Estimates from a network trained on simulations for known or invented materials (not calculations)

Task: estimate the ML model of a dielectric-dependent hybrid+SOC result for the NaSbO3–KTaO3 heterointerface, (001) orientation, at the in-plane lattice constant of Ca0.5Pb0.5Zr0.5Ge0.5O3 (remark: this method failed a lab check).
Answer: CBM of KTaO3 relative to NaSbO3 1.2 eV

Q: What does an ML model of a dielectric-dependent hybrid+SOC give for β-In0.5Ga1.5O3/β-AlIn0.5Ga0.5O3 on β-Ga2O3(001) (remark: this method failed a lab check)?
A: The CBM of β-AlIn0.5Ga0.5O3 relative to β-In0.5Ga1.5O3 is 0.5 eV.